Rough figures, taken from calculations and perturbed at random.

The approximate HSE06 hybrid DFT E(solute at interface) − E(solute in bulk GaAs) for interstitial H at the In₀.₅Ga₀.₅P/GaAs(001) interface (areal density 1.56 × 10¹⁴ cm⁻²) is -0.25 eV.
Method: approximate r2SCAN meta-GGA; property: segregation energy relative to bulk silicon; structure: the Si/Si₀.₇₅Ge₀.₂₅(001) heterojunction with O incorporated interstitially at the interface (areal density 1.66 × 10¹⁴ cm⁻²) (remark: the alloy is an ordered stand-in; a nearly equal site gives another shift); value: 0.0 eV.
System: Se in place of Ge or Si at the interface of Ge on Si(110) (1.59×10¹⁴ per cm²); functional: approximate HSE06 hybrid DFT; segregation energy relative to bulk silicon: about -0.20 eV.
Based on approximate r2SCAN meta-GGA, the E(solute at interface) − E(solute in bulk GaAs) for interfacial As-site Se in the Al₀.₅Ga₀.₅As/GaAs(001) heterostructure (areal density 0.78 × 10¹⁴ cm⁻²) is estimated at about -0.06 eV.
As for zinc substituted for germanium or silicon at the interface of Si₀.₇₅Ge₀.₂₅ grown on Si(001) (areal density 1.69 × 10¹⁴ cm⁻²) (remark: the alloy is an ordered stand-in), the E(solute at interface) − E(solute in bulk Si₀.₇₅Ge₀.₂₅) with approximate HSE06 hybrid DFT comes out at 0.02 eV.
Note on Te in place of Si at the interface of GaP on Si(001) (0.84×10¹⁴ per cm²): segregation energy relative to bulk silicon with approximate r2SCAN meta-GGA is about -0.07 eV.
We report the approximate r2SCAN meta-GGA segregation energy relative to bulk silicon for carbon substituted for germanium or silicon at the interface of Si₀.₅Ge₀.₅ grown on Si(001) (areal density 0.84 × 10¹⁴ cm⁻²) (remark: the alloy is an ordered stand-in) as about -0.06 eV.
If you need the E(solute at interface) − E(solute in bulk GaAs) for interstitial F at the AlAs/GaAs(001) interface (areal density 1.56 × 10¹⁴ cm⁻²), approximate r2SCAN meta-GGA gives -0.80 eV.
Here the E(solute at interface) − E(solute in bulk Si₀.₇₅Ge₀.₂₅) for Sn in place of Ge or Si at the interface of Si0.75Ge0.25 on Si(110) (0.6×10¹⁴ per cm²) (remark: the alloy is an ordered stand-in) is given by approximate r2SCAN meta-GGA as about 0.1 eV.
In the case of Zn replacing Al or Ga at the interface of AlN grown on GaN(0001) (areal density 2.85 × 10¹⁴ cm⁻²), the E(solute at interface) − E(solute in bulk GaN) from approximate HSE06 hybrid DFT is -0.11 eV.
What does approximate HSE06 hybrid DFT give for the E(solute at interface) − E(solute in bulk Si₀.₅Ge₀.₅) of Sn in place of Ge or Si at the interface of Si0.5Ge0.5 on Si(001) (1.69×10¹⁴ per cm²) (remark: the alloy is an ordered stand-in)? 0.0 eV.
Checked the approximate r2SCAN meta-GGA segregation energy relative to bulk silicon for indium substituted for germanium or silicon at the interface of Si₀.₇₅Ge₀.₂₅ grown on Si(001) (areal density 0.84 × 10¹⁴ cm⁻²) (remark: the alloy is an ordered stand-in) and got -0.18 eV.
